compound; theory; minimum interfacial distance [angstrom]
CrO₂(100) deposited on SrTiN₂(001); ML-r2SCAN+rVV10; 2.45
Fe₄N(100) deposited on TmNiSb(110); ML-r2SCAN+rVV10; 2.37
LiNbO₂(0001) deposited on CuBSe₂(101); ML-r2SCAN+rVV10; 2.18
P212121 BaSiO3(001) on R-3c InF3(0001); ML-r2SCAN+rVV10; 2.04
Ra(100) deposited on Ag₂BaGeS₄(100); ML-r2SCAN+rVV10; 3.01
MgTe₂(110) deposited on trigonal SiO₂(101̄1), coincidence cell 2; ML-r2SCAN+rVV10; 1.88
CaCO₃(101̄1) deposited on HfSe₃(001); ML-r2SCAN+rVV10; 3.05
CoSi₂(110) deposited on tetragonal PbTiO₃(100); ML-r2SCAN+rVV10; 1.71
NaInS₂(101̄1) deposited on cubic CdSe(110); ML-r2SCAN+rVV10; 2.57
Fm-3m Cs2TeCl6(100) on P4/mmm TiAl(110); ML-r2SCAN+rVV10; 2.41
Mg(101̄0) deposited on Ti₃O(0001); ML-r2SCAN+rVV10; 2.73
LuPO₄(100) deposited on LiO(101̄2); ML-r2SCAN+rVV10; 1.90